Output of a DFT surrogate for real and hypothetical materials:

Calculations on a Rh(001)/SnO2(110) stack with ML-r2SCAN+rVV10 with HSE06 band edges yield an electron barrier of 0.10 eV. With ML-r2SCAN+rVV10 with HSE06 band edges, we obtain for Au(001) on Na2O(111) (antifluorite structure) an electron barrier of 2.60 eV. Calculations on Ag(001) on MgGa2O4(001) (spinel structure) with ML-r2SCAN+rVV10 with HSE06 band edges yield an electron barrier of 1.33 eV. With ML-r2SCAN+rVV10 with HSE06 band edges, we obtain for a NiAl(110)/WO3(−101) stack an electron barrier of -0.09 eV. Calculations on Mg(0001) on Y2SiO5(−111) (X2 oxyorthosilicate structure) with ML-r2SCAN+rVV10 with HSE06 band edges yield an electron barrier of 1.89 eV. With ML-r2SCAN+rVV10 with HSE06 band edges, we obtain for a Cu3Au(111)/MgO(001) stack an electron barrier of 3.89 eV. With ML-r2SCAN+rVV10 with HSE06 band edges, we obtain for TiN(001) on SnO2(100) (rutile structure) an electron barrier of -0.66 eV. With ML-r2SCAN+rVV10 with HSE06 band edges, we obtain for Ni(111) on LaPO4(001) (monazite structure) an electron barrier of 3.30 eV. Calculations on a NiAl(110)/Ca-terminated CaTiO3(010) stack with ML-r2SCAN+rVV10 with HSE06 band edges yield an electron barrier of 0.49 eV. Calculations on a CuAu(101)/polar orthorhombic hafnia-type HfO2(100) stack with ML-r2SCAN+rVV10 with HSE06 band edges yield an electron barrier of 2.03 eV. With ML-r2SCAN+rVV10 with HSE06 band edges, we obtain for a V(110)/Si-terminated La2SiO5(010) stack an electron barrier of 1.66 eV. With ML-r2SCAN+rVV10 with HSE06 band edges, we obtain for Ir(001) on ZnO(10−10) (wurtzite structure) an electron barrier of 0.46 eV. Calculations on a Sn(100)/corundum-type Ga2O3(01−12) stack with ML-r2SCAN+rVV10 with HSE06 band edges yield an electron barrier of 0.93 eV. Calculations on a Cu(111)/SnO2(100) stack with ML-r2SCAN+rVV10 with HSE06 band edges yield an electron barrier of -0.34 eV. Calculations on a Rh(001)/SrHfO3(001) stack with ML-r2SCAN+rVV10 with HSE06 band edges yield an electron barrier of 2.43 eV. Calculations on an Ir(001)/corundum-type Ga2O3(01−12) stack with ML-r2SCAN+rVV10 with HSE06 band edges yield an electron barrier of 1.60 eV.